At the ML-r2SCAN with hybrid band edges level, amorphous Si0.8Ge0.2O2 on Si (remark: a learned potential made the glass; this method failed a lab check) shows a conduction band offset (Si0.8Ge0.2O2 relative to Si) of 2.5 eV.